Machine-learning estimates, not calculations

Q: What does estimated HSE06 give for the N_O-K_i complex in bromellite (BeO) (remark: shallow levels aren't counted)?
A: The transition level above valence band (0/-2) is 9.25 eV.

Q: What does estimated HSE06 give for an extra Fe atom between lattice sites adjacent to P at a site normally held by Si in beta-Si3N4 [P63/m] (remark: shallow levels aren't counted)?
A: The transition level above valence band (0/-1) is 3.5 eV.

Q: What does ML-predicted HSE06 give for the Cl_i-H_i complex in rock-salt MgO (remark: shallow levels aren't counted)?
A: The thermodynamic charge transition level (+2/+1) from the valence band is 2.62 eV.

Task: estimate the ML-predicted HSE06 result for substitutional Na on the B site paired with Ba substituting for B at nearest-neighbour distance in h-BN (remark: shallow levels aren't counted).
Answer: energy of the -1/-2 transition above the valence band top 3.44 eV

Q: What does surrogate HSE06 give for the I_O-P_Y pair in C-type Y2O3 (remark: shallow levels aren't counted)?
A: The +5/+3 level relative to the VBM is 0.27 eV.

Q: What does estimated HSE06 give for the Be_Hf-Ga_Zr complex in HfZrO4 [Pc] (an ordered alloy) (remark: shallow levels aren't counted)?
A: The E(-3/-5) − E_VBM is 5.53 eV.

Task: estimate the ML-estimated HSE06 result for interstitial Cl next to interstitial Cr in θ-Al2O3 (remark: shallow levels aren't counted).
Answer: +3/+2 ionization level above the VBM 1.28 eV

Task: estimate the ML-HSE06 result for a complex of aluminum substituting for tungsten and substitutional titanium on the tungsten sublattice in 2H-WS2 [P63/mmc] (remark: shallow levels aren't counted).
Answer: transition level for -2/-3 relative to the VBM 0.89 eV